These calculated values have been blurred a little, so none is exact

Formula; Symmetry; System; Theory; Remark; Result
wurtzite GaN; P63mc; Sc on Ga's site next to interstitial Ga; approximate HSE06 hybrid DFT; the host may rearrange around Sc_Ga–Ga_i(-1); binding energy (positive if they attract) (Sc_Ga(0) + Ga_i(+1) + 2 e⁻ → Sc_Ga–Ga_i(-1)) 1.08 eV
4H-silicon carbide; -; chlorine on the carbon site neighboring boron on the carbon site; approximate HSE06 hybrid DFT; -; binding energy (positive if they attract) (B_C(-1) + Cl_C(-1) → B_C–Cl_C(-2)) 0.66 eV